A fitted model's guesses (not first-principles results).

Formula	Symmetry	Theory	Predicted band gap [eV]
GaHgRbF6	P312, no. 149	ML-HSE	5.1
Y2O2Te	I4/mmm, no. 139	ML-DD-r2SCANH with spin-orbit coupling	2.0
PuOsCaNaO6	F-43m, no. 216	ML-HSE	1.4
MnBe15S16	C2/c, no. 15	ML-HSE	3.5
RuSe2	Pm, no. 6	ML-HSE	1.3
Na2Si3Pb9O16F10	P1, no. 1	ML-HSE	2.8
BiAuNaK	P21/m, no. 11	ML-HSE	0.9
MgAc2SiN4	P21/m, no. 11	ML-HSE	2.0
GaAu2Sc3	P4/mmm, no. 123	ML-HSE	0.0
UZnCu2Te4	Amm2, no. 38	ML-DD-RSH-CAM with spin-orbit coupling	0.9
La3Ba3Sb3Te2S4	R3m, no. 160	ML-HSE	0.4
H20C10N5ClO7	P-1, no. 2	ML-HSE	4.2